# Surrogate-model predictions for real and hypothetical materials (not calculations)

an ML model of a dielectric-dependent hybrid+SOC predicts that LaAl0.25Lu0.75O3/KNb0.5Sb0.5O3 on BiYO3(001) (remark: this method failed a lab check) has a conduction band lineup (second layer measured from the first layer) of -3.0 eV.

ML-RPBE predicts that the (102) surface of ZrScZn2Au18 (P4mm) has a ΔE_H (RPBE) of 0.0 eV.

ML-r²SCAN+U predicts that barium orthotitanate (Ba2TiO4) (Pnma, no. 62) has a mh* of 5 m_e.

ML-DFT (r2SCAN) gives amorphous La50Mg34Al16 oxide (remark: a learned potential made the glass) a static k value of 19.